Predictions of a model fitted to DFT for materials that may not exist (not first-principles results):

Formula, Space group, Case, Theory, Remark, Result
Ba6GaFe2, Immm, (110) slab, ML-r2SCAN+rVV10, -, work function 2.3 eV
Sr4HfVCuC2N3, I4/mmm, -, ML-GGA-PBEsol, -, bulk modulus 95 GPa
Fe2SF4, R-3m, -, ML-HSE, -, electronic permittivity 3.7
Zn0.62In0.38Ox glass, -, -, ML-r2SCAN+rVV10, a learned potential made the glass, density 6.2 g/cm³
YAuSn, F-43m, "(100) slab, from the bulk band edges", ML-r²SCAN, -, ionization potential 3.8 eV
amorphous Si65Al25Mg10 oxide, -, -, ML-r2SCAN+rVV10, a learned potential made the glass, density 2.5 g/cm³
Cs6SeO2, Immm, -, ML-r²SCAN, -, shear modulus 5 GPa
Ti6Rh5Ga, Immm, -, ML-r²SCAN, -, estimated band gap 0.0 eV
BaYAgGeSe6, P-1, point defect Ba_Y, ML-r2SCAN+rVV10 with HSE06 band edges, further charges may be stable, transition level above valence band (0/-1) 0.3 eV
KNaWF6, P-31c, -, ML-r2SCAN+U, -, hole mass 29 m_e
Fe(110) on ZnO(10−10) (wurtzite structure), -, -, ML-r2SCAN+rVV10 with HSE06 band edges, -, electron barrier -0.1 eV
Na2TiP2, Ibam, V on Ti's site, ML-HSE, further charges may be stable, transition level above valence band (0/-1) 0.8 eV